Machine-learning estimates, not calculations

| Formula | Symmetry | System | Theory | Remark | Result |
|---|---|---|---|---|---|
| monoclinic HfO$_{2}$ | No. 14 | $\mathrm{Li_{i}}$-$\mathrm{F_{O}}$ complex | surrogate HSE06 | - | binding energy (positive if they attract) (F_O(+1) + Li_i(+1) → F_O–Li_i(+2)) -0.19 eV |
| monoclinic ZrO$_{2}$ | No. 14 | $\mathrm{La_{Zr}}$-$\mathrm{In_{Zr}}$ complex | ML-estimated HSE06 | - | binding energy (positive if they attract) (In_Zr(+1) + La_Zr(0) → In_Zr–La_Zr(+1)) 1.27 eV |
| 4H-SiC | - | $\mathrm{Ni_{C}}$-$\mathrm{Ge_{Si}}$ complex | surrogate HSE06 | - | binding energy (positive if they attract) (Ge_Si(0) + Ni_C(0) → Ge_Si–Ni_C(0)) 0.17 eV |
| theta-Al$_{2}$O$_{3}$ | - | $\mathrm{Zn_{Al}}$-$\mathrm{Nb_{Al}}$ complex | ML-HSE06 | shallow levels aren't counted | transition level above valence band (+1/0) 3.72 eV |